At the ML-r2SCAN meta-GGA level, Ti2Ni2CoRhAl2 [P-4m2] shows an atomic volume of 13 Å³ per atom.

At the ML-r²SCAN with HSE06 band edges level, the BeTe (001)/Zr3Au interface (remark: this method failed a lab check) shows a p-type Schottky barrier height of 0.9 eV.